Machine-learning estimates, not calculations

Crystal & System & Theory & Migration barrier [eV] \\
\hline
ZnSe & diffusion of Zn-site Fe via Zn vacancies, -3 charge state & estimated r2SCAN meta-GGA & 1.29 \\